Values estimated by a neural network for possibly hypothetical materials.

Formula, Space group, System, Method, Result
AgZnVO₄, I-4, (100) slab, ML-r²SCAN, γ_surf 0.57 J m-2
Sr2Hf3S8, C2/m, at 300 K, ML-r²SCAN+rVV10, lattice thermal conductivity κl in the absence of isotopic disorder 3.3 W/(m K)